These calculated values have been blurred a little, so none is exact

Compound & Case & Theory & Remark & Binding energy of the complex (N_O[1−] + Ta_Hf[5−] ⇌ (N_O–Ta_Hf)[6−], isolated defects minus complex) [eV] \\
\hline
ferroelectric orthorhombic hafnium oxide & oxygen-site nitrogen paired with hafnium-site tantalum & approximate DFT-HSE06 & some electrons of N_O–Ta_Hf(-6) may be the host's own; N_O–Ta_Hf(-6) may not be converged; some electrons of Ta_Hf(-5) may be the host's own; Ta_Hf(-5) may not be converged & -0.5 \\